Estimates, from a fitted model

Columns: ML-estimated fundamental band gap [electronvolts]; ML-estimated low-frequency dielectric constant
Li₇N₂Br is 2.65 9.5
Cl₀.₁₂Br₂.₈₈P is 3.51 5.9
Ga2S4Te is 2.29 14.1
Al0.65In0.35P is 2.36 10.6
Bi₂YRbTe₄Se is 0.55 45.0
NaNb₃Bi₄O₁₂ is 3.05 79
Sc₂La₈S₁₅ is 2.05 21.0
Mg₀.₇₃Zn₀.₂₇O is 5.62 11.7